Estimates for ideal, clean interfaces

## Ag2SO4(001) (Fddd) covered by Mo(111) (Im-3m)
estimated r²SCAN+rVV10 results
remark: this method failed a lab check: work of separation
work of separation: 2.26 J/m²

## Al(100) (Fm-3m) covered by TbHg(100) (Pm-3m)
estimated r²SCAN+rVV10 results
work of separation: 2.29 J/m²

## KDyS2(10-14) (R-3m) covered by LiTl(110) (Pm-3m)
estimated r²SCAN+rVV10 results
remark: this method failed a lab check: work of separation
work of separation: 0.74 J/m²

## P6/mmm VB2(10-12) on Fm-3m TaN(100)
estimated r²SCAN+rVV10 results
work of separation: 4.6 J/m²

## CuZn(110)/baddeleyite-type ZrO2(111) interface
estimated r²SCAN+rVV10 results
remark: this method failed a lab check: a work of adhesion's change between two substrates
work of separation: 0.9 J/m²

## Ba2Nb5O9(001) (P4/mmm) covered by SrNbO3(010) (Pnma)
estimated r²SCAN+rVV10 results
work of separation: 2.82 J/m²

## BiO2(100) (C2/c) covered by B13C2(01-12) (R-3m)
estimated r²SCAN+rVV10 results
remark: this method failed a lab check: work of separation
work of separation: 3.94 J/m²

## BaTiO3(110) (P4mm) covered by TbAs(100) (Fm-3m)
estimated r²SCAN+rVV10 results
remark: this method failed a lab check: work of separation
work of separation: 0.96 J/m²